Surrogate-model predictions

When the Ir(001)/Nb2O5(111) interface is calculated with surrogate r2SCAN+rVV10 (remark: this method failed a lab check: a work of adhesion's change between two substrates), the work of separation W_sep is 1.47 J m⁻².

We ran surrogate r2SCAN+rVV10 on a film of face-centered cubic Au(100) on α-SrBr2(001) (remark: this method failed a lab check: work of separation) and found that its work of separation W_sep is 0.55 J m⁻².

We ran surrogate r2SCAN+rVV10 on Bi(0001) on Ti-ended Ti2AlC(0001) (211 MAX structure) (remark: this method has passed no lab check, and failed one on pairs that react) and found that its work of separation W_sep is 2.24 J m⁻².

When a film of rhombohedral Bi(0001) on body-centered cubic Mo(100) is calculated with surrogate r2SCAN+rVV10, the work of separation W_sep is 2.57 J m⁻².